crystal, symmetry, method, energy of formation [eV per atom]
Y₂CuGe, "P2₁/m, no. 11", ML-r²SCAN, -0.65